These calculated values have been blurred a little, so none is exact

Q: What does approximate HSE06 give for Zr occupying one La site directly beside the La monovacancy in hexagonal La2O3 (remark: a level of Zr_La(0) may be missing)?
A: The association energy for Zr_La(0) + v_La(-3) → Zr_La–v_La(-3) is 0.55 eV.

Task: estimate the approximate r2SCAN result for Ga atom at an interstitial site carrying total charge +1 in Si3N4 (β-phase).
Answer: migration energy (along [0 0 1]) 0.16 eV

Task: estimate the approximate HSE06 result for the nearest-neighbour pair of Lu occupying one Hf site and the O monovacancy in monoclinic HfO2 in P21/c.
Answer: binding energy of the -1 complex -0.17 eV

Q: What does approximate HSE06 give for one Si atom in place of a host C atom directly beside a single P atom replacing C in diamond?
A: The neutral complex dissociation energy is -2.1 eV.

Task: estimate the approximate HSE06 result for a complex of La at a site normally held by Hf and Sc at a site normally held by Hf at nearest-neighbour separation in Hf0.5Zr0.5O2 in hafnia's polar orthorhombic form, with Hf and Zr in alternate (001) planes (remark: the host may rearrange around La_Hf–Sc_Hf(0)).
Answer: E(0/-2) − E_VBM 1.34 eV

Q: What does approximate HSE06 give for Ti on Zr's site next to interstitial F in monoclinic ZrO2 (remark: Ti_Zr–F_i can rearrange into a lower defect; F_i can rearrange into a lower defect)?
A: The binding energy associated with Ti_Zr(-1) + F_i(-1) → Ti_Zr–F_i(-2) is 0.12 eV.

Q: What does approximate HSE06 give for an interstitial Be atom directly beside substitutional B on the Ga site in wurtzite GaN in P63mc?
A: The ε(+2/0) above the valence band maximum is 2.52 eV.

Q: What does approximate HSE06 give for the nearest-neighbour pair of As substituting for Si and a vacancy on the C sublattice in 4H-SiC in P63mc?
A: The +1/0 charge-state transition energy above the VBM is 1.73 eV.